Rb4IrO6 (rubidium iridium oxide) in R-3c by ML-HSE → predicted electronic band gap 1.19 eV
C2H3CuO2 in Fddd by ML-HSE → predicted electronic band gap 3.69 eV
Rb3Be6Ga2F21 (rubidium beryllium gallium fluoride) in P312 by ML-HSE → predicted electronic band gap 9.20 eV
MgZrNi2Bi2 intermetallic in I-42d by ML-HSE → predicted electronic band gap 0.32 eV
AgCoPO4 in P-1 by ML-HSE → predicted electronic band gap 3.38 eV
NH4MnAs3S6 in R3 by ML-HSE → predicted electronic band gap 2.71 eV
Ca2MgO3 (calcium magnesium oxide) in Cc by ML-HSE → predicted electronic band gap 5.11 eV
SrAg2SnS4 (strontium silver tin sulfide) in I222 by ML-DD-RSH-CAM with spin-orbit coupling → predicted electronic band gap 1.63 eV
LaCu3O6 (lanthanum copper oxide) in I41/a by ML-DD-r2SCANH → predicted electronic band gap 1.83 eV
MgZnSn intermetallic in P4/nmm by ML-HSE → predicted electronic band gap 0.00 eV
ZnSn2Bi3Rh6 intermetallic in P-6m2 by ML-HSE → predicted electronic band gap 0.00 eV
Ca6Sc3TlSn3S14 in Cm by ML-G0W0 with spin-orbit coupling → predicted electronic band gap 1.77 eV